ML estimates for possibly hypothetical materials (not first-principles results).

We ran ML-r2SCAN with hybrid band edges on amorphous Si0.9Y0.1O1.95 deposited on SiGe (remark: a learned potential made the glass; this method failed a lab check) and found that its conduction band offset (Si0.9Y0.1O1.95 minus SiGe) is 3.4 eV.

We ran ML-r2SCAN with hybrid band edges on amorphous In0.5Ta0.5O1.45N0.36 on GaN (remark: a learned potential made the glass; this method failed a lab check) and found that its conduction band offset (In0.5Ta0.5O1.45N0.36 minus GaN) is 0.0 eV.

We ran ML-r2SCAN with hybrid band edges on amorphous Al0.7Ga0.3O1.5 deposited on 4H-SiC (remark: a learned potential made the glass; this method failed a lab check) and found that its conduction band offset (Al0.7Ga0.3O1.5 minus 4H-SiC) is 0.2 eV.

When amorphous Lu0.7Zr0.3O1.65 deposited on In2AsP is calculated with ML-r2SCAN with hybrid band edges (remark: a learned potential made the glass; this method failed a lab check), the conduction band offset (Lu0.7Zr0.3O1.65 minus In2AsP) is 2.9 eV.

When amorphous Ga0.6Si0.4O1.24N0.31 deposited on SiGe is calculated with ML-r2SCAN with hybrid band edges, after melting in r2SCAN (remark: this method failed a lab check), the conduction band offset (Ga0.6Si0.4O1.24N0.31 minus SiGe) is 0.9 eV.

We ran ML-r2SCAN with hybrid band edges on amorphous Lu0.6Si0.4N1.13 deposited on 4H-SiC (remark: a learned potential made the glass; this method failed a lab check) and found that its conduction band offset (Lu0.6Si0.4N1.13 minus 4H-SiC) is 0.3 eV.

We ran ML-r2SCAN with hybrid band edges on amorphous Er0.5Zr0.5O1.5N0.17 deposited on 4H-SiC (remark: a learned potential made the glass; this method failed a lab check; 4f levels left out) and found that its conduction band offset (Er0.5Zr0.5O1.5N0.17 minus 4H-SiC) is 0.1 eV.

We ran ML-r2SCAN with hybrid band edges on amorphous Ta0.8Ge0.2O2.4 deposited on 4H-SiC (remark: a learned potential made the glass; this method failed a lab check) and found that its conduction band offset (Ta0.8Ge0.2O2.4 minus 4H-SiC) is 0.5 eV.

When amorphous N0.8Si0.2O2.4 on GaN is calculated with ML-r2SCAN with hybrid band edges (remark: a learned potential made the glass; this method failed a lab check), the conduction band offset (N0.8Si0.2O2.4 minus GaN) is 2.7 eV.

We ran ML-r2SCAN with hybrid band edges on amorphous Ga0.6Nb0.4O1.9 deposited on 4H-SiC (remark: a learned potential made the glass; this method failed a lab check) and found that its conduction band offset (Ga0.6Nb0.4O1.9 minus 4H-SiC) is 0.0 eV.

We ran ML-r2SCAN with hybrid band edges on amorphous SiO0.44N1.04 deposited on InGaAs2 (remark: a learned potential made the glass; this method failed a lab check) and found that its conduction band offset (Si1O0.44N1.04 minus InGaAs2) is 3.4 eV.

When amorphous Zn0.6Tl0.4O0.87N0.22 deposited on GaSb is calculated with ML-r2SCAN with hybrid band edges (remark: a learned potential made the glass; this method failed a lab check), the conduction band offset (Zn0.6Tl0.4O0.87N0.22 minus GaSb) is 0.2 eV.